Learned estimates of DFT results for materials that may not exist (not first-principles results):

Task: estimate the ML-r2SCAN+rVV10 result for a film of Fe(110) on Si3N4(0001) (α-silicon nitride type) (remark: this method failed a lab check).
Answer: interfacial work of separation 2.85 J m⁻²

Task: estimate the ML-r2SCAN+rVV10 result for a film of Sc(0001) on rock salt-type HfC(001) (remark: this method failed a lab check).
Answer: interfacial work of separation 2.90 J m⁻²